{"compound": "Ag4BeSi2S7 (110) surface", "space_group": "Cc", "method": "ML-DFT (r2SCAN)", "IP [eV]": 5.9}
{"compound": "KGaO2 (potassium metagallate)", "space_group": "R-3c", "system": "(01-12) face", "method": "ML-DFT (r2SCAN)", "IP [eV]": 4.1}